Estimated by a model fitted to DFT

At the ML-HSE06 level, the 1NN complex of the Ni_i defect with substitutional Ti on the Hf site in hafnon, HfSiO4 (remark: shallow levels aren't counted) shows a (+1/0) level measured from the valence band maximum of 3.15 eV.

According to ML-predicted HSE06, one Ca atom in place of a host Cu atom and Ga at a site normally held by Cu on neighbouring sites in cuprite Cu2O (remark: shallow levels aren't counted) has a ε(+1/0) − E_V of 2 eV.

At the ML-estimated HSE06 level, the Se_Si-Ta_Si complex in diamond cubic Si (remark: shallow levels aren't counted) shows a thermodynamic charge transition level (+2/+1) from the valence band of 0.13 eV.

At the ML-estimated HSE06 level, Fe substituting for Al directly beside the Li_Al substitutional defect in alpha-Al2O3 (R-3c) (remark: shallow levels aren't counted) shows a position of the -1/-2 level above the VBM of 2.14 eV.